Formula & Symmetry & Method & Estimated energy gap [eV] \\
\hline
Mn$_4$Ti$_3$O$_8$ & R$\bar{3}$m & ML-r2SCAN meta-GGA & 0.00 \\